| Formula | Method | Remark | Work of separation (WoS) [J/m^2] |
|---|---|---|---|
| Ag(111) on Mo-ended MoB2(0001) (rhombohedral MoB2 structure) | ML-r²SCAN+rVV10 | this method failed a lab check | 3.1 |